Estimates from a network trained on simulations for possibly hypothetical materials (not simulated directly)

We ran ML-DFT-r2SCAN on Sc6CoCu4Pd2Pt2 [P3m1, no. 156] and found that its estimated band gap is 0.00 eV.
When RhMoS3 [Pna21] is calculated with ML-r2SCAN+rVV10, the estimated band gap is 0.00 eV.